Estimated by a model fitted to DFT

At the estimated HSE06 level, the N_P-Cl_i complex in zinc-blende GaP shows a binding energy of the complex formed via N_P(0) + Cl_i(+1) → N_P–Cl_i(+1) of 0.74 eV.
According to estimated HSE06, Ni on the Hf site paired with a Hf vacancy carrying total charge -2 in polar orthorhombic HfO2 has a migration enthalpy of 2.93 eV.
According to ML-predicted HSE06, the Mg_Ga-H_i complex in InGaZnO4 [P2/m] (an ordered alloy) has a E_B (neutral) of 3.2 eV.
At the estimated HSE06 level, Cr(C) diffusing via V(C) [-1] in diamond shows a hopping barrier for long-range diffusion of 7.89 eV.
At the ML-estimated HSE06 level, Mn on Al's site next to Si on Al's site in 2H-AlN shows a defect-pair binding energy for Mn_Al(-1) + Si_Al(+1) → Mn_Al–Si_Al(0) of 0.67 eV.
According to surrogate HSE06, substitutional Zr on the La sublattice next to a H_i interstitial in A-La2O3 has a stabilization energy of the pair in Zr_La(+1) + H_i(+1) → Zr_La–H_i(+2) of 0.4 eV.
According to ML-estimated HSE06, As on Si's site next to interstitial Ni in orthorhombic Si2N2O has an energy released by the reaction As_Si(+1) + Ni_i(0) → As_Si–Ni_i(+1) of 0.53 eV.
According to ML-estimated r2SCAN, Hf interstitial carrying total charge +4 in ZrSiO4 (zircon-type) has a migration energy of 1.11 eV.
At the surrogate HSE06 level, Sc on the Zr sublattice next to the V_Zr defect in monoclinic ZrO2 shows a binding energy (positive if they attract) (between neutral defects) of -0.2 eV.
At the surrogate HSE06 level, Re on Al's site next to interstitial O in alpha-Al2O3 [R-3c] (remark: shallow levels aren't counted) shows a +3/+2 charge-state transition energy above the VBM of 0.95 eV.
At the ML-estimated HSE06 level, a V_Zn vacancy beside arsenic at a zinc site in B4 ZnO shows a binding energy (positive if they attract) (between neutral defects) of 4.37 eV.
According to ML-r2SCAN, the Au interstitial carrying total charge +1 in zinc-blende InP has a migration barrier of 0.67 eV.
According to ML-estimated r2SCAN, Ge migration by the interstitial mechanism in HfSiO4 [I41/amd] (zircon-type, charge +2) has a diffusion barrier of 0.66 eV.
According to ML-estimated HSE06, a nearest-neighbor pair of a Na_i interstitial and an Au_C substitution in 4H-SiC [P63mc] has a binding energy in the neutral charge state of 2.73 eV.
According to ML-estimated HSE06, Sb substituting for Be immediately neighbouring a single Ge atom replacing Be in wurtzite BeO [P63mc] (remark: shallow levels aren't counted) has a -3/-5 level relative to the VBM of 9.37 eV.
According to ML-HSE06, an interstitial Cu atom in the first coordination shell of a vacant O site in α-quartz SiO2 [P3221] (remark: shallow levels aren't counted) has a ε(0/-1) referenced to the valence band edge of 6.13 eV.